Estimated by a model fitted to DFT

a film of hexagonal zirconium monotelluride (11-20) on hexagonal sodium phosphide (0001) was studied in surrogate r2SCAN+rVV10 (remark: this method failed a lab check: work of separation), where its work of separation equals 0.9 J/m².
a film of cubic gold (100) on tetragonal magnesium germanium phosphide (100) was studied in surrogate r2SCAN+rVV10 (remark: this method failed a lab check: work of separation), where its work of separation equals 1.8 J/m².
a film of monoclinic Cu2SiSe3 (010) on cubic LuNiSb (110) was studied in surrogate r2SCAN+rVV10, where its work of separation equals 1.6 J/m².
Within surrogate r2SCAN+rVV10, a film of cubic lead fluoride (111) on tetragonal Mg2NF (101) is found to have a work of separation of 1 J/m².
a film of hexagonal Ta2GaC (0001) on hexagonal beryllium oxide (0001)A was studied in surrogate r2SCAN+rVV10 (remark: this method failed a lab check: work of separation), where its work of separation equals 3.2 J/m².
Within surrogate r2SCAN+rVV10, a film of cubic aluminum (100) on cubic Ca3SnO (110) (remark: this method failed a lab check: work of separation) is found to have a work of separation of 1.1 J/m².
Within surrogate r2SCAN+rVV10, a film of cubic Co2FeAl (111) on hexagonal molybdenum ditelluride (0001) (remark: this method failed a lab check: work of separation) is found to have a work of separation of 1.4 J/m².
a film of hexagonal molybdenum phosphide (10-11) on orthorhombic nickel monoboride (010) was studied in surrogate r2SCAN+rVV10, where its work of separation equals 3.4 J/m².
Within surrogate r2SCAN+rVV10, F-43m CdTe(111)A on P63mc PbI2(0001) is found to have a work of separation of 0.2 J/m².
a film of cubic niobium carbide (100) on cubic LuMg (110) was studied in surrogate r2SCAN+rVV10, where its work of separation equals 2.7 J/m².
a film of cubic MgAg (100) on titanium disilicide (111) [Fddd] was studied in surrogate r2SCAN+rVV10, where its work of separation equals 1.8 J/m².
Within surrogate r2SCAN+rVV10, a film of hexagonal copper(II) sulfide (0001) on orthorhombic tin monosulfide (100) (remark: this method failed a lab check: work of separation) is found to have a work of separation of 0.8 J/m².
Within surrogate r2SCAN+rVV10, a film of tetragonal Hf3Ge2 (111) on monoclinic arsenic telluride (100) (remark: this method failed a lab check: work of separation) is found to have a work of separation of 2.3 J/m².
Fm-3m NbC(100) on I4/m Ta4N5(001) was studied in surrogate r2SCAN+rVV10, where its work of separation equals 3.5 J/m².
Within surrogate r2SCAN+rVV10, Fm-3m Al(111) on R-3m Sr3V2O8(0001) (remark: this method failed a lab check: work of separation) is found to have a work of separation of 0.7 J/m².
Within surrogate r2SCAN+rVV10, a film of orthorhombic Ru2Si (001) on hexagonal niobium gallium carbide (0001) is found to have a work of separation of 5.1 J/m².
Within surrogate r2SCAN+rVV10, Pm-3m TiRu(111) on P41212 TeO2(110) (remark: this method failed a lab check: work of separation) is found to have a work of separation of 4.4 J/m².
Within surrogate r2SCAN+rVV10, a film of tetragonal V3S (110) on tetragonal Sr4As2O (001) (remark: this method failed a lab check: work of separation) is found to have a work of separation of 1 J/m².
Within surrogate r2SCAN+rVV10, a film of cubic Cu3Au (100) on rhombohedral LaCuO2 (01-12) (remark: this method failed a lab check: work of separation) is found to have a work of separation of 1.3 J/m².
Within surrogate r2SCAN+rVV10, a film of tetragonal Zr3Ge (100) on hexagonal molybdenum mononitride (10-10) is found to have a work of separation of 3.8 J/m².
Within surrogate r2SCAN+rVV10, a film of hexagonal copper(II) sulfide (0001) on tetragonal iron platinum (001) is found to have a work of separation of 4.2 J/m².
Within surrogate r2SCAN+rVV10, I4/m Ti5Se4(100) on P-3m1 La2O2S(0001) (remark: this method failed a lab check: work of separation) is found to have a work of separation of 0.7 J/m².
a film of cubic PrMg2 (110) on cubic indium monotelluride (110) was studied in surrogate r2SCAN+rVV10, where its work of separation equals 2 J/m².
Im-3m Li(100) on Cmc21 Gd3GaO6(110) was studied in surrogate r2SCAN+rVV10 (remark: this method failed a lab check: work of separation), where its work of separation equals 1.2 J/m².
gallium (010) deposited on titanium nitride (001) was studied in surrogate r2SCAN+rVV10 (remark: this method has passed no lab check, and failed one on pairs that react), where its work of separation equals 1.2 J/m².
a film of cubic niobium-germanium (111) on orthorhombic Pt3Ge2 (001) was studied in surrogate r2SCAN+rVV10, where its work of separation equals 3.5 J/m².
Within surrogate r2SCAN+rVV10, I-43m Pd16S7(110) on Fm-3m Pb(100) is found to have a work of separation of 2 J/m².
Within surrogate r2SCAN+rVV10, a film of trigonal CaCd2P2 (0001) on cubic zirconia (111) is found to have a work of separation of 0.6 J/m².
a film of cubic scandium trialuminide (110) on tetragonal copper indium sulfide (110) was studied in surrogate r2SCAN+rVV10 (remark: this method failed a lab check: work of separation), where its work of separation equals 1.9 J/m².
Within surrogate r2SCAN+rVV10, a film of orthorhombic cesium peroxide (010) on cubic gallium antimonide (111)A is found to have a work of separation of 0.7 J/m².
a film of tetragonal Zr3Te (110) on monoclinic Pt3Si (10-1) was studied in surrogate r2SCAN+rVV10, where its work of separation equals 5.4 J/m².
a film of trigonal ditantalum nitride (10-10) on orthorhombic barium chloride (001) was studied in surrogate r2SCAN+rVV10 (remark: this method failed a lab check: work of separation), where its work of separation equals 0.8 J/m².